{"formula": "Sm5Ru11In4", "sg": "I4/m", "xc": "ML-r2SCAN", "G-modulus [GPa]": 42.5}
{"formula": "La3OS2", "sg": "P-3m1", "xc": "ML-r2SCAN", "G-modulus [GPa]": 44.5}
{"formula": "monoclinic V₂Rh₂Pb₃O₄", "sg": "C2/m", "xc": "ML-r2SCAN", "G-modulus [GPa]": 29.5}
{"formula": "orthorhombic Ga₃Pt₈La₃", "sg": "Immm", "xc": "ML-r2SCAN", "G-modulus [GPa]": 39.3}
{"formula": "rhombohedral Ni₂RuY₄", "sg": "R3̄m", "xc": "ML-r2SCAN", "G-modulus [GPa]": 33.0}
{"formula": "Bi2Cr3O12", "sg": "P-3m1", "xc": "ML-r2SCAN+rVV10", "G-modulus [GPa]": 18.4}
{"formula": "monoclinic Ba₈As₂Al", "sg": "C2/m", "xc": "ML-PBEsol", "G-modulus [GPa]": 7.2}
{"formula": "tetragonal ordered Ba₀.₄Sr₀.₁Ca₀.₅", "sg": "P4/mmm", "xc": "ML-r2SCAN", "G-modulus [GPa]": 7.0}
{"formula": "monoclinic MgSmPmSiO₆", "sg": "P2₁", "xc": "ML-r2SCAN", "G-modulus [GPa]": 105}
{"formula": "triclinic Ca₄C₃S", "sg": "P1", "xc": "ML-r2SCAN", "G-modulus [GPa]": 25.1}
{"formula": "trigonal CuY₂KO₄", "sg": "P3̄m1", "xc": "ML-r2SCAN", "G-modulus [GPa]": 41.6}
{"formula": "tetragonal In₃CsSb₂Se₂", "sg": "I4̄m2", "xc": "ML-r2SCAN+rVV10", "G-modulus [GPa]": 16.6}
{"formula": "Ti3Ni8Zn5", "sg": "Pm-3m", "xc": "ML-r2SCAN", "G-modulus [GPa]": 50}
{"formula": "Hf2Ti6Cu4Ni3Ir9", "sg": "C2", "xc": "ML-r2SCAN", "G-modulus [GPa]": 96}
{"formula": "tetragonal InPd₄La₂Sb₃", "sg": "P4̄m2", "xc": "ML-r2SCAN", "G-modulus [GPa]": 29.2}
{"formula": "CsTlBr4", "sg": "P21/c", "xc": "ML-r2SCAN+rVV10", "G-modulus [GPa]": 4.70}